Estimates, from a fitted model

ML-estimated bandgap [eV]
Tl2MgS4: 1.7
Cd0.86Ga0.14O (Fm-3m): 2.6
tetragonal Sr3Ce2O5Cl2 (#139): 3.0
H4Pb3Se4Br4O4: 2.7
Ag2S3Se: 1.8
NaBa0.7Mn0.3PO4: 4.9
MnCl0.05Br1.95O6: 2.7
Li0.92Ag0.08AlTe2: 2.7